Estimates, from a fitted model

# ML-estimated Poisson ratio; ML-estimated enthalpy of formation from the elements [eV per atom]; ML-estimated thermal conductivity k [W/m·K]
Si0.9Ge0.1B0.015C1.017 | 0.16, -0.30, 97
Mg$_{2.98}$Y$_{0.02}$Sb$_{2}$ | 0.33, -0.49, 1.60
O9 Rb2 Si3 Zr1 | 0.23, -3.2, 2.11
Ba2Na2Er2Mg3Cl18 | 0.31, -2.5, 0.80
TiSrSb2N2 | 0.28, -0.9, 4.63
Ta$_{0.98}$Lu$_{0.02}$ | 0.34, -0.03, 47.1
Pb$_{1.2}$Ba$_{0.8}$Bi$_{2}$Te$_{2}$S$_{3}$ | 0.27, -0.66, 0.61
Al1 C1 Hf3 N1 | 0.22, -1.2, 17.5
S1 Y2 | 0.26, -1.6, 10.5
Ag1 Cd1 Nb1 Se3 | 0.32, -0.64, 0.67